Rough figures, taken from calculations and perturbed at random

monoclinic HfO$_2$ [No. 14], barium dopant on a hafnium site paired with an yttrium dopant on a hafnium site
functional: approximate hybrid DFT (HSE06)
remark: Ba_Hf–Y_Hf(0) has rearranged away from the named sites; the host may rearrange around Ba_Hf–Y_Hf(0); the host may rearrange around Ba_Hf(0)
binding energy for neutral defects (positive if bound): 0.58 eV